These calculated values have been blurred a little, so none is exact.

We report the approximate r²SCAN+rVV10 work of interfacial separation for CrN (100) [Fm-3m] with a Cu2ZnGeTe4 (001) [I-4] overlayer as 1.7 J/m2.
For B (10-11) [R-3m] with a ThN (100) [Fm-3m] overlayer (remark: this method failed a lab check: work of separation), the approximate r²SCAN+rVV10 work of interfacial separation is about 2.89 J/m2.
When K(110) on CaF2(111) (fluorite structure) (remark: this method failed a lab check: a work of adhesion's change between two substrates) is treated with approximate r²SCAN+rVV10, the work of separation (WoS) is 0.03 J/m2.
Modelling Lu2O3 (100) [Ia-3] with a Nb2Se3 (10-1) [P21/m] overlayer (remark: this method failed a lab check: work of separation) with approximate r²SCAN+rVV10, one finds that the work of interfacial separation is about 1.6 J/m2.
With exchange and correlation described by approximate r²SCAN+rVV10, the work of interfacial separation for Zr3GeO8 (001) [I-42m] with a Pb (100) [Fm-3m] overlayer (remark: this method failed a lab check: work of separation) is 0.3 J/m2.
If approximate r²SCAN+rVV10 is used for LaMg (100) [Pm-3m] with a CoSi (100) [P213] overlayer, the resulting work of interfacial separation is about 2.8 J/m2.
The approximate r²SCAN+rVV10 value of the work of interfacial separation for P21/m V2O5(001) on P4/ncc Sr3SiO5(101) is 0.46 J/m2.
Turning to Ag2SO4 (001) [Fddd] with an YOF (0001) [R-3m] overlayer, the approximate r²SCAN+rVV10 work of interfacial separation amounts to about 0.5 J/m2.
The entry for P21/m ZrSe3(001) on Pna21 CdP2(100) records the approximate r²SCAN+rVV10 work of interfacial separation as 0.53 J/m2.
The work of interfacial separation obtained with approximate r²SCAN+rVV10 for InGaSb2 (001) [P-4m2] [zincblende (100)] with an IrO2 (110) [P42/mnm] overlayer (remark: this method failed a lab check: work of separation) is 2.51 J/m2.
The approximate r²SCAN+rVV10 data give the work of separation (WoS) for the Ag (001)–Ta-terminated ε-Fe2N-structured Ta2N (10−11) interface as 2.77 J/m2.
The approximate r²SCAN+rVV10 work of interfacial separation for ZnAs (010) [Pbca] with a Pt3Si (10-1) [C2/m] overlayer (remark: this method failed a lab check: work of separation) is 2.0 J/m2.
The approximate r²SCAN+rVV10 data give the work of interfacial separation for Co (100) [Fm-3m] with a ZrSi (010) [Cmcm] overlayer as 3.81 J/m2.
Note on Se (10-10) [P3121] with a Cu3Au (100) [Pm-3m] overlayer (remark: this method failed a lab check: work of separation): work of interfacial separation with approximate r²SCAN+rVV10 is about 2.01 J/m2.
Turning to NaHF2 (01-12) [R-3m] with a ScSi (001) [Cmcm] overlayer (remark: this method failed a lab check: work of separation), the approximate r²SCAN+rVV10 work of interfacial separation amounts to about 0.48 J/m2.
For HfS2 (0001) [P-3m1] with a ZrSi (111) [Cmcm] overlayer (remark: this method failed a lab check: work of separation), the work of interfacial separation at the approximate r²SCAN+rVV10 level of theory is 0.93 J/m2.
